CaSnO3–PbHf0.25Ti0.75O3 heterointerface on Ba0.5Pb0.5ZrO3(001) by an ML model of a dielectric-dependent hybrid + SOC (remark: this method failed a lab check) -> hole barrier from the first layer into the second layer -1.46 eV